## cubic MnS(100)/rhombohedral RbTmO<sub>2</sub>(10-14) stack
ML-r2SCAN+rVV10 results
remark: this method failed a lab check
work of separation: 0.83 J/m²

## interface of InAs with Al<sub>0.5625</sub>Ga<sub>0.4375</sub>As<sub>0.5625</sub>P<sub>0.4375</sub>, pseudomorphic on GaAs(001)
ML-HSE06 + spin-orbit coupling results
remark: this method failed a lab check
hole barrier from the first layer into the second: 0.78 eV

## monoclinic ZnWO<sub>4</sub>(110)/tetragonal BaS<sub>3</sub>(001) stack
ML-r2SCAN+rVV10 results
remark: this method failed a lab check
work of separation: 0.52 J/m²

## C<sub>12</sub>H<sub>16</sub>CuN<sub>2</sub>O<sub>8</sub> (P-1)
ML-r2SCAN+rVV10 results
hole mass: 19.1 m_e

## cubic BP(110) on a tetragonal MgF<sub>2</sub>(100) substrate
ML-r2SCAN+rVV10 with HSE06 band edges results
valence offset (film less substrate): 6.31 eV

## BiRhSe (P2<sub>1</sub>3), N<sub>Se</sub>
ML-HSE results
remark: further charges may be stable
transition level above valence band (0/-1): 0.55 eV

## Sc6CuAu4 (Immm), (011) surface
ML-r²SCAN results
work function: 3.22 eV

## film of CuZn(110) on C-terminated W<sub>2</sub>C(110)
ML-r2SCAN+rVV10 results
remark: this method failed a lab check
work of separation: 2.49 J/m²

## Ir (Fm-3m), dilute limit of Cu doping
ML-r²SCAN results
heat of solution from its element: 0.48 eV

## Sr<sub>3</sub>Al<sub>2</sub>Ge<sub>2</sub> (Immm), (Al_Ge + Ge_Al) defect complex, charge: 0
ML-r²SCAN results
energy to exchange two nearby atoms: 0.61 eV

## Nb<sub>4</sub>PS<sub>4</sub> (I4/mcm)
ML-r²SCAN results
bulk modulus: 68 GPa

## Dy<sub>3</sub>Mn<sub>2</sub>Fe<sub>7</sub>(01-12) slab (R-3m)
ML-r²SCAN results
work function: 3.48 eV

## Ti3Sn3Al (C2/m)
ML-r²SCAN results
plasma frequency: 2.10 eV

## Sc<sub>9</sub>Pd<sub>3</sub>Se<sub>2</sub>S (C2/m)
ML-r²SCAN results
estimated band gap: 0.00 eV

## cubic RuS<sub>2</sub>(100)/trigonal Te(10-10) stack
ML-r2SCAN+rVV10 results
remark: this method failed a lab check
work of separation: 0.75 J/m²

## CoSi<sub>2</sub>(111)/WSe<sub>2</sub> monolayer contact
ML-r2SCAN+rVV10 results
unrelaxed work of separation: 0.38 J/m²